cubic SrV<sub>3</sub>O<sub>8</sub> (space group I-43m), O<sub>i</sub> diffusion, path: the easiest by ML-r2SCAN on a learned potential's paths → E<sub>m</sub> 0.8 eV
LiZr2Sb3 (space group P-4m2), Li migration by the vacancy mechanism, path: the easiest by ML-r2SCAN on a learned potential's paths → E<sub>m</sub> 0.9 eV
cubic Fe<sub>6</sub>Ga<sub>2</sub>B (space group Fm-3m), B<sub>i</sub> diffusion, path: the easiest by ML-r2SCAN on a learned potential's paths → E<sub>m</sub> 0.9 eV
trigonal HgBi<sub>14</sub>Te<sub>22</sub>S<sub>3</sub> (space group P3), V<sub>Te</sub> migration, ion charge: 2, path: the easiest by ML-HSE06 on a learned potential's paths → E<sub>m</sub> 1.1 eV
orthorhombic titanium(IV) nitride (space group Pnma), V<sub>N</sub> migration, ion charge: -3, path: the easiest by ML-r2SCAN on a learned potential's paths → E<sub>m</sub> 1.4 eV
monoclinic Sn<sub>2</sub>TeSe<sub>3</sub> (space group Pm), V<sub>Te</sub> migration, ion charge: 1, path: the easiest by ML-HSE06 on a learned potential's paths → E<sub>m</sub> 1.2 eV
cubic AgCd<sub>4</sub>P<sub>11</sub> (space group F-43m), V<sub>P</sub> migration, ion charge: -3, path: the easiest by ML-r2SCAN+rVV10 on a learned potential's paths → E<sub>m</sub> 0.9 eV
monoclinic GeTa<sub>2</sub>O<sub>7</sub> (space group P2/c), V<sub>O</sub> migration, ion charge: -2, path: the easiest by ML-r2SCAN+U on a learned potential's paths → E<sub>m</sub> 1.3 eV
Ti8B5 (space group R-3m), Ti migration by the vacancy mechanism, path: the easiest by ML-r2SCAN on a learned potential's paths → E<sub>m</sub> 1.9 eV
tetragonal Cu<sub>4</sub>CdZnGe<sub>2</sub>Te<sub>8</sub> (space group P-42m), V<sub>Cu</sub> migration, ion charge: 1, path: the easiest by ML-HSE06 on a learned potential's paths → E<sub>m</sub> 0.9 eV
rhombohedral CuInFeO<sub>4</sub> (space group R3m), Cu<sub>i</sub> diffusion, ion charge: 2, path: the easiest by ML-r2SCAN on a learned potential's paths → E<sub>m</sub> 0.4 eV
trigonal Ba<sub>2</sub>Al<sub>5</sub>CuGe<sub>4</sub>Ir<sub>4</sub> (space group P3m1), Ge<sub>i</sub> diffusion, path: the easiest by ML-r2SCAN on a learned potential's paths → E<sub>m</sub> 0.7 eV
cubic KBiTe<sub>2</sub> (space group Fd-3m), K<sub>i</sub> diffusion, ion charge: 3, path: the easiest by ML-HSE06 on a learned potential's paths → E<sub>m</sub> 0.3 eV
CdSiP2 (space group I-42d), Cd migration by the vacancy mechanism, charge: 2, path: the easiest by ML-r2SCAN on a learned potential's paths → E<sub>m</sub> 0.7 eV
monoclinic K<sub>4</sub>GeSe<sub>4</sub> (space group P2<sub>1</sub>), V<sub>Se</sub> migration, ion charge: -2, path: the easiest by ML-r2SCAN on a learned potential's paths → E<sub>m</sub> 0.7 eV
Au2AgSnS4 (space group I-42m), Au migration by the interstitial mechanism, charge: 1, path: the easiest by ML-r2SCAN on a learned potential's paths → E<sub>m</sub> 0.2 eV